| Formula | Space group | System | Theory | Work function φ [eV] |
|---|---|---|---|---|
| LaRu3Si2 | P6/mmm | (21-30) surface | ML-r2SCAN+rVV10 | 3.78 |
| SnAl$_{3}$N | Pm-3m | (110) facet | ML-r2SCAN | 4.02 |
| Cu$_{2}$YSi$_{2}$ | I4/mmm | (001) facet | ML-r2SCAN+rVV10 | 3.21 |
| Ga$_{6}$RhCa$_{2}$ | C2/m | (101) facet | ML-r2SCAN | 3.78 |